A fitted model's guesses for real and hypothetical materials (not first-principles results).

ML-r²SCAN run on CuSc₄S₂ (R3̄m, #166) finished: phonon-limited resistivity at 300 K = 67 μΩ cm
ML-r²SCAN run on amorphous Hf84Zr9Ta7 oxide (remark: a learned potential made the glass) finished: static dielectric constant = 19.8
ML-HSE06 + SOC run on Al₀.₈₇₅Ga₀.₁₂₅As₀.₈₇₅Sb₀.₁₂₅–Zn₀.₃₁₂₅Cd₀.₆₈₇₅S₀.₉₃₇₅Se₀.₀₆₂₅ heterointerface grown on GaAs(001) (remark: this method failed a lab check) finished: hole barrier from the first layer into the second = 1.31 eV
an ML model of the study of adsorption in HSE06 (starting from r²SCAN's structures) run on In₅Ge₃ (P6₃/mmc, #194), (0001) surface plane finished: adsorption energy of H by HSE06 = 0.33 eV
ML-r²SCAN run on Co₃PdGe (Pm3̄m, #221), (100) surface plane finished: adsorption energy of H2O by r2SCAN = -0.43 eV
ML-r²SCAN run on Fr3Ca2I2Br5 (I4/mmm) finished: bulk modulus = 15.9 GPa
ML-HSE06 + SOC run on In₀.₁₈₇₅Ga₀.₈₁₂₅As₀.₁₈₇₅P₀.₈₁₂₅–Zn₀.₉₃₇₅Mg₀.₀₆₂₅S₀.₃₁₂₅Se₀.₆₈₇₅ heterointerface grown on GaAs(001) (remark: this method failed a lab check) finished: hole barrier from the first layer into the second = 0.75 eV
ML-r²SCAN run on LiIO₂F₂ (P1̄, #2) finished: hole mass = 4.8 m_e
ML-r²SCAN run on Zn3Ni7 (C2/m) finished: predicted band gap = 0.00 eV
ML-HSE run on LuAgBi (F-43m) finished: predicted band gap = 0.00 eV
ML-r²SCAN run on AlTi4N3 (P63/mmc) finished: mean linear thermal expansion at 300 K = 7.2 ppm/K
ML-r²SCAN run on Cs2Ti(PO4)2 (P-42m) finished: electron effective mass = 7.0 electron masses
ML-r²SCAN+rVV10 with HSE06 band edges run on Ir(001)/SnO(001) stack finished: electron barrier = 0.08 eV
ML-r²SCAN run on SrPaUS6 (P-31c), (10-12) surface, from the bulk band edges finished: ionization energy = 5.95 eV
ML-r²SCAN run on Ag₆Tl₅Lu₆Y₃ (R3̄m, #166) finished: formation energy = -0.33 eV per atom
ML-r²SCAN with HSE06 band edges run on HgBeSi₂As₄ (I4̄, #82), silicon-on-beryllium antisite (Si(Be)) (remark: further charges may be stable) finished: transition level above valence band (+1/0) = 1.21 eV
ML-r²SCAN+rVV10 run on antimony trisulfide (Pnma, #62), neutral antimony vacancy (V(Sb)), Sb-rich finished: formation energy = 2.41 eV
ML-r²SCAN+rVV10 run on monolayer MoSSe (Se side down) on AuAl2(111) finished: unrelaxed work of separation = 0.58 J/m²
ML-r²SCAN run on amorphous SiO₂/HfO₂ gate stack with 10.9×10¹⁴ cations/cm² in its 50% In–50% Ce oxide dipole layer (remark: a learned potential made the glass; this method failed a lab check; the HfO2 is largely crystalline) finished: threshold shift = -0.342 V
ML-r²SCAN+rVV10 run on EuNaCsBr₄ (P6₃, #173) finished: electron effective mass = 0.45 electron masses
ML-r²SCAN+rVV10 with HSE06 band edges run on Ni(001)/La-terminated La₂SiO₅(010) stack finished: electron barrier = 2.45 eV
ML-r²SCAN with HSE06 band edges run on Ga₂SrGe₂O₈ (P2₁/c, #14), substitutional cadmium impurity at the gallium site (Cd(Ga)), in the growth that favours it most (remark: further charges may be stable) finished: formation energy with Fermi level in mid gap = 2.01 eV
ML-r²SCAN run on strontium orthosilicate (P4₂/ncm, #138) finished: static dielectric constant = 12.8
ML-r²SCAN with HSE06 band edges run on PtPb₄/AlN(0001) stack (remark: this method failed a lab check) finished: electron barrier = 2.38 eV